Provenance: each value below was estimated by a machine-learned model emulating the named method, and none was calculated or measured. Some random noise has been added.

Next is the first-neighbour pair formed by one Ru atom in place of a host Ti atom and a single Ag interstitial in rutile TiO2, where ML-predicted HSE06 puts the pair binding strength (energy by which the neutral pair lies below its separate neutral constituents) at 2.5 eV.
The binding energy (energy released when two neutral defects form a neutral pair) that ML-predicted HSE06 assigns to the Pt interstitial as a nearest neighbour of the Ni-on-N substitution in Si2N2O (Cmc21) is 5.4 eV.
Applied to Ta on the Al sublattice in the first coordination shell of Au on the Al sublattice in LaAlO3 (R-3c), ML-predicted HSE06 gives the neutral-state binding energy as 4.73 eV.
Based on ML-predicted HSE06, the pairwise binding energy for Sb occupying one W site paired with Cl at an interstitial site at nearest-neighbour distance in bulk 2H-WSe2 (remark: all defects neutral) is estimated at 0.6 eV.
Using ML-predicted HSE06, we find that the complex binding energy (sum of the two neutral formation energies minus that of the neutral pair) for a single P atom replacing Te as a nearest neighbour of an adsorbed Ni atom in monolayer MoTe2 is 0.85 eV.
Turning to the nearest-neighbour configuration of one Cl atom in an interstitial position and a single Nb interstitial in WS2 (P63/mmc), the ML-predicted HSE06 defect-pair binding energy (all species neutral, positive for attraction) amounts to 1.6 eV.
If ML-predicted HSE06 is used for a single W interstitial and the H_C substitutional defect in adjacent positions in the C lattice, the resulting pair binding energy (energy of the isolated neutral defects minus that of the neutral pair) is 10.3 eV.
Evaluating the pair binding energy (energy of the isolated neutral defects minus that of the neutral pair) for fluorite CeO2 with one As atom in place of a host O atom sitting right next to substitutional Sn on the Ce site with ML-predicted HSE06 gives 3.50 eV.
When a pair of adjacent defects in Hf0.5Zr0.5O2 in hafnia's polar orthorhombic form, with Hf and Zr in alternate (001) planes comprising Al at an interstitial site and the Ge-on-Hf substitution is treated with ML-predicted HSE06, the binding energy (neutral pair relative to its separate neutral parts, positive if bound) is about 1.94 eV.
With exchange and correlation described by ML-predicted HSE06, the neutral-pair binding energy for one Ru atom in place of a host In atom and interstitial Au in adjacent positions in the zinc-blende InP lattice is 0.7 eV.
The table lists the ML-predicted HSE06 binding energy for bixbyite Y2O3 containing the vanadium interstitial and a single F interstitial as nearest neighbours (remark: all defects neutral) as about 4.4 eV.
ML-predicted HSE06 predicts the association energy (energy released on pairing, with all species neutral) for the Cr_Ti substitutional defect directly beside one Zr atom in an interstitial position in anatase TiO2 to be about 4.5 eV.
When the Sc_i defect paired with a single C atom replacing O at nearest-neighbour distance in monoclinic ZrO2 is treated with ML-predicted HSE06, the neutral-pair binding energy (positive when the pair is more stable than its separate neutral parts) is about 4.6 eV.
For a system consisting of fluorite CaF2 containing Sr on the Ca sublattice and Ta at an interstitial site as nearest neighbours, the ML-predicted HSE06 neutral-pair binding energy (positive when the pair is more stable than its separate neutral parts) is about 1.1 eV.
The pair binding energy that ML-predicted HSE06 assigns to the Ti_C substitutional defect and a substitutional O atom on neighbouring sites in diamond (remark: all defects neutral) is 4.06 eV.
